Estimated by a model fitted to DFT

| compound | symmetry | case | theory | binding energy (positive if they attract) (Au_C(+1) + S_C(+2) → Au_C–S_C(+3)) [eV] |
|---|---|---|---|---|
| 4H-CSi | P63mc | S_{C}-Au_{C} complex | ML-predicted HSE06 | -0.43 |